Surrogate-model predictions

1. hexagonal La2O3 (P-3m1), N at an O site next to W at a La site: ML-predicted HSE06 charge-conserving binding energy for N_O(+2) + W_La(+3) → N_O–W_La(+5) 0.19 eV
2. monoclinic ZrO2, interstitial Co next to interstitial Co: estimated HSE06 (remark: shallow levels aren't counted) transition level below conduction band (+1/0) 1.28 eV
3. 4H-SiC, As on C's site next to interstitial C: ML-HSE06 energy released by the reaction As_C(+1) + C_i(-1) → As_C–C_i(0) 0.58 eV
4. C, interstitially diffusing Ti, q = +2, diamond-cubic: estimated HSE06 migration barrier 1.42 eV
5. ZnS (F-43m), W migration by the interstitial mechanism, zinc-blende, charge +2: ML-estimated r2SCAN migration enthalpy 1.17 eV
6. anatase TiO2 (I41/amd), interstitial H next to interstitial N: ML-estimated HSE06 complex binding energy, H_i(+1) + N_i(+5) → H_i–N_i(+6) -0.25 eV
7. polar orthorhombic HfO2, zirconium atom occupying a hafnium site paired with an iron atom at an interstitial site: ML-HSE06 (remark: shallow levels aren't counted) +3/+2 level below the conduction band minimum 4.22 eV
8. SrTiO3, Ni interstitial in charge state +2, tetragonal: surrogate r2SCAN activation energy for migration 1.99 eV
9. CdTe (F-43m), beryllium migration by the interstitial mechanism, zinc-blende, charge +2: ML-predicted r2SCAN migration energy 0.67 eV
10. GaP (F-43m), diffusing Ge interstitials in charge state +2, zinc-blende: ML-estimated HSE06 diffusion barrier 1.43 eV
11. β-Ga2O3, complex of an Y atom occupying a Ga site and Zn replacing a Ga atom: surrogate HSE06 binding energy for Y_Ga(0) + Zn_Ga(0) → Y_Ga–Zn_Ga(0) 0.09 eV
12. β-Si3N4, complex of substitutional Mg on the Si site and C on the Si sublattice at nearest-neighbour separation: ML-predicted HSE06 fixed-charge binding energy (q = 0) 1.6 eV
13. zinc-blende GaAs, Fe at an interstitial site directly beside the Be-on-Ga substitution: surrogate HSE06 (remark: shallow levels aren't counted) position of the 0/-1 level above the VBM 1.15 eV
14. wurtzite BeO, K substituting for Be as a nearest neighbour of B occupying one Be site: surrogate HSE06 binding energy (positive if they attract) (Fermi level at the conduction band's bottom) -1.11 eV
15. bulk hexagonal BN, Be on B's site next to Cu on B's site: ML-HSE06 (remark: shallow levels aren't counted) position of the +1/0 level above the VBM 0.3 eV
16. HfZrO4 (Pc), substitutional C on the Hf sublattice beside Be replacing a Zr atom, an ordered alloy: estimated HSE06 stabilization energy of the pair in Be_Zr(0) + C_Hf(0) → Be_Zr–C_Hf(0) 1.48 eV
17. NiSi, substitutional Al on the Si sublattice diffusing with a Si vacancy, orthorhombic: ML-r2SCAN hopping barrier for long-range diffusion 1.62 eV
18. diamond cubic Si (Fd-3m), Zn on Si's site next to interstitial N: estimated HSE06 charge-conserving binding energy for Zn_Si(0) + N_i(+1) → Zn_Si–N_i(+1) 1.51 eV
19. α-Al2O3, Ge at an Al site next to S on the O site: ML-predicted HSE06 binding energy (positive if they attract) (Ge_Al(+1) + S_O(+2) → Ge_Al–S_O(+3)) -0.56 eV
20. rutile SnO2 (P42/mnm), one Nb atom in place of a host Sn atom as a nearest neighbour of a single Fe interstitial: ML-HSE06 (remark: shallow levels aren't counted) +2/+1 level relative to the VBM 2.25 eV
21. MoS2 (P63/mmc), Re in interstitial configuration, q = +3, bulk 2H: ML-r2SCAN kinetic barrier to long-range diffusion 1.33 eV
22. wurtzite ZnO (P63mc), Al on Zn's site next to Si on O's site: ML-estimated HSE06 binding energy (positive if they attract) (Al_Zn(+1) + Si_O(+4) → Al_Zn–Si_O(+5)) -1.6 eV
23. alpha-quartz SiO2, C_Si-I_O complex: ML-HSE06 binding energy with pair and constituents neutral 1.97 eV
24. SnO (P4/nmm), interstitial Sc with charge +3, tetragonal: estimated HSE06 migration barrier 0.89 eV
25. cubic Sc2O3 (Ia-3), Cr_i defect as a nearest neighbour of the Ni_i defect: ML-HSE06 (remark: shallow levels aren't counted) (+4/+3) level measured from the valence band maximum 1.71 eV
26. bixbyite In2O3 (Ia-3), Na on In's site next to interstitial vanadium (V, which isn't a vacancy): surrogate DFT-HSE06 binding energy (positive if they attract) (Fermi level at the host's own trapped hole's level) 1.64 eV
27. rhombohedral LaAlO3, first-neighbour pair formed by the Si-on-La substitution and the Ba-on-Al substitution: estimated HSE06 binding energy with the Fermi level at the valence band's top 1.09 eV
28. CuAu-I ordered InGaAs2 (P-4m2), O_As-Ta_Ga pair, an ordered alloy: ML-estimated HSE06 stabilization energy of the pair in O_As(+1) + Ta_Ga(+1) → O_As–Ta_Ga(+2) 0.01 eV
29. ZnSe (F-43m), migration of interstitial molybdenum, zinc-blende, charge 0: surrogate HSE06 migration barrier 1.05 eV
30. wurtzite GaN, Ba on Ga's site next to interstitial Co: estimated HSE06 (remark: shallow levels aren't counted) transition level above valence band (+1/0) 1.98 eV
31. orthorhombic Si2N2O, W in place of one Si atom beside P in place of one Si atom: ML-estimated HSE06 binding energy (positive if they attract) (Fermi level at the valence band's top) -1.26 eV
32. tungstenite (WS2) (P63/mmc), titanium at a tungsten site paired with interstitial fluorine: ML-HSE06 pair binding energy for a Fermi level at the valence band's top 0.39 eV